These calculated values have been blurred a little, so none is exact.

The short answer is that the approximate r²SCAN+rVV10 interfacial work of separation for YSb (100) (Fm-3m) deposited on IrO2 (110) (P42/mnm) is 1.86 J m⁻².
For WN/ZnO (000-1) (remark: this method failed its lab check), the barrier height ΦBn expected from approximate r²SCAN with HSE06 band edges is about 1.59 eV.
Question: For Mg interstitial migration in wurtzite BeO (2+ charge state) (remark: In r2SCAN a form with the displaced host atom further from the guest, or the host further rearranged, lies up to 0.2 eV below the lowest compact form), what is the three-dimensional diffusion barrier (upper limit) in approximate DFT (r2SCAN)? Answer: about 1.64 eV.
Based on approximate HSE06 + SOC, the hole barrier from In0.0625Al0.0625Ga0.875As0.625P0.3125Sb0.0625 into Ge0.9375Sn0.0625 for the In0.0625Al0.0625Ga0.875As0.625P0.3125Sb0.0625/Sn0.0625Ge0.9375 heterojunction, (110) orientation, at the in-plane lattice constant of Ge is estimated at about -0.8 eV.
In the approximate DFT (r2SCAN) description of Cr dissolved in Cu at 800 K, the solute segregation energy at the strongest trapping site is -0.07 eV.
According to approximate hybrid DFT (HSE06), the association energy (positive means attraction) for neutral pair from neutral constituents for an Al–Sr defect pair (Al_Zr–Sr_Hf) in HfZrO4 (Pc, no. 7, alloy with ordered site occupancy) (remark: the host may rearrange around Al_Zr–Sr_Hf(0)) equals 1.7 eV.
Going by approximate HSE06 (VASP, unrelaxed), the E_seg relative to the bulk for substitutional S on Si site 8 of plane 4, with 4 Si nearest neighbors, in wide sample 9 of an amorphous Ti0.50Si0.50 contact to Si should be about -0.31 eV.
Modelling a vertical W0.25Mo0.75Se2/MoTeSe heterostructure of monolayers (remark: this method failed a lab check: barrier for holes) with approximate r²SCAN+rVV10 with HSE06 band edges, one finds that the hole barrier from MoTeSe into Mo0.75W0.25Se2 is about -1.09 eV.
For an O–F defect pair (O_F–F_i) in fluorite CaF2 (remark: O_F–F_i(+1) has rearranged away from the named sites), the transition level ε(+/0) measured from the VBM expected from approximate DFT (r2SCAN) is about 0.76 eV.
With approximate HSE06 (VASP, unrelaxed), the E_seg relative to the bulk for Ga for Ge in the film (site 15, with 5 Ti, 2 Ge and 2 Si as neighbours) at a contact of amorphous Ti0.50(Si,Ge)0.50 on Si0.5Ge0.5, wide sample 4 is about -0.7 eV.
The approximate r²SCAN+rVV10 with HSE06 band edges data give the hole barrier from Mg2Sn into MgB7 for Fm-3m Mg2Sn(110) on Imma MgB7(010) as about 1.46 eV.
The approximate DFT (r2SCAN) value of the solute segregation energy at the strongest trapping site for Mg dissolved in Al at 850 K is about -0.4 eV.
The association energy (positive means attraction) for neutral pair from neutral constituents obtained with approximate hybrid DFT (HSE06) for F on S's site next to P on S's site in 2H-MoS2 (P63/mmc) is about 1.0 eV.
With exchange and correlation described by approximate hybrid DFT (HSE06), the segregation energy relative to bulk silicon for the Si0.75Ge0.25/Si(110) heterojunction with Mg on an interfacial Ge or Si site (1.19 × 10¹⁴ atoms per square centimeter) (remark: another sort of site lies lower; the alloy is an ordered stand-in) is -0.20 eV.
